Rough figures, taken from calculations and perturbed at random.

The predicted band offset CBM(second layer) − CBM(first layer) for the AlₓGa₁₋ₓAs (x = 0.3125)–Zn₀.₅Cd₀.₅S₀.₅₆₂₅Se₀.₄₃₇₅ heterointerface grown on GaAs(110) (remark: this method failed a lab check: barrier for electrons), using approximate HSE06+SOC, is -0.38 eV.
The value we adopt for the approximate r²SCAN+rVV10 with HSE06 band edges band offset VBM(film) − VBM(substrate) of SrBiO₃(010)/ZnRh₂O₄(110) is 0.7 eV.
Result for C substituting for O neighboring interstitial Li in beta-Ga₂O₃, approximate HSE06 level, binding energy of the complex (positive = bound) for neutral pair from neutral constituents: 0.5 eV.
With the approximate HSE06 functional, the metastable (1-/2-) defect level above the top of the valence band for Hf substituting for In neighboring the In vacancy in bixbyite In₂O₃ works out to 1.50 eV.
The entry for P substituting for Si neighboring P substituting for Si in Si₂N₂O (Cmc2₁) (remark: some electrons of P_Si–P_Si(-4) may be the host's own; P_Si–P_Si(-4) may not be converged) records the approximate HSE06 (2-/4-) defect level below the bottom of the conduction band as -0.05 eV.
In the case of Al migration by the vacancy mechanism in InP (F-43m, zinc-blende, on In's site, paired with a vacancy of In, charge -3), the Em (3D) from approximate HSE06 is about 2.55 eV.
In the approximate HSE06 description of Ge on Zr's site next to Nb on Zr's site in monoclinic ZrO2 (P21/c), the (2-/3-) defect level below the bottom of the conduction band is 0.12 eV.
In approximate r2SCAN, the segregation free energy at grain boundaries (ΔF_seg) associated with S solute in Cu at 800 K is -1.0 eV.
The impurity segregation energy (interface minus bulk In₀.₅Al₀.₅As) that approximate r2SCAN assigns to the In₀.₅Al₀.₅As/In₀.₅Ga₀.₅As(001) heterojunction with an interfacial Bi_As defect (0.72×10¹⁴ atoms/cm²) is about -0.25 eV.
As for Ga₂AsSb(001) covered by PtSi (remark: this method failed a lab check: a barrier's change between two contacts on one III–V crystal; this method failed a lab check: a barrier's change between two nitrides or other such compounds on Si or Ge), the φBp with approximate r²SCAN with HSE06 band edges comes out at 0.34 eV.
Note on vacancy-assisted diffusion of substitutional N on O sites in monoclinic ZrO₂ (P2₁/c, q = -1): energy of the highest-lying transition state in which the impurity atom moves with approximate r2SCAN is about 2.61 eV.
Turning to Ga for Si in plane 3 (site 1, with 4 Si as neighbours) at a contact of amorphous Ti0.50Si0.50 on Si, sample 2, the approximate r²SCAN (Ansatz, on VASP's structure) electron SBH shift amounts to about 0.15 eV.
Approximate HSE06 puts the binding energy of the complex (positive = bound) for neutral pair from neutral constituents for Y substituting for Al neighboring the N vacancy in 2H-AlN at about 0.85 eV.
